None of the values below was calculated or measured; each is a machine-learned estimate of what the named method would yield. Some random noise has been added.

System: substitutional P on the Ge site and a single Co interstitial in adjacent positions in the Ge lattice; functional: surrogate HSE06; pair binding energy (energy of the isolated neutral defects minus that of the neutral pair): 0.95 eV.
Question: For the vacancy-centred C4V cluster in silicon with a single N interstitial attached, what is the sequential binding energy (energy with which the preformed neutral cluster holds one further neutral interstitial) in surrogate HSE06? Answer: 2.3 eV.
Q: What is the surrogate HSE06 overall binding energy for a vacancy with two Sn and one Ge on neighbouring lattice sites in Si (remark: all defects neutral)? A: about 2.0 eV.
As for the S-on-Si substitution directly beside the Mo_Si substitutional defect in silicon, the pair dissociation energy (energy needed to split the neutral pair into isolated neutral defects) with surrogate HSE06 comes out at 2.4 eV.
Surrogate HSE06 puts the neutral-interstitial binding energy for the H_i defect added to the In2V complex in silicon at 2.49 eV.
What does surrogate HSE06 give for the attachment energy (one extra neutral interstitial joining a neutral cluster, positive if bound) of the dopant-decorated vacancy S3V in Si after capturing the Au_i defect? 2.7 eV.
Our surrogate HSE06 estimate of the total neutral-cluster binding energy for the SiGaV complex in Ge is 0.6 eV.
What does surrogate HSE06 give for the binding energy (energy released when two neutral defects form a neutral pair) of Au occupying one Si site with one Cd atom in place of a host Si atom as its nearest neighbour in SiGe (F-43m)? 0.56 eV.
At the surrogate HSE06 level, the total vacancy-dopant binding energy for the dopant-decorated vacancy SB2V in silicon (remark: all defects neutral) is about 3.90 eV.
Using surrogate HSE06, we find that the binding energy (separated minus paired, all defects neutral) for a substitutional N atom immediately neighbouring an extra W atom between lattice sites in Ge is 3.29 eV.
This section concerns substitutional C on the Si site as a nearest neighbour of an interstitial Sc atom in Si, whose neutral-state binding energy in surrogate HSE06 is about 0.1 eV.
Estimated trap binding energy (last interstitial only, all species neutral, positive if trapped) for a vacancy decorated with three B on adjacent substitutional sites in germanium with the Na_i defect attached (surrogate HSE06): 2.8 eV.
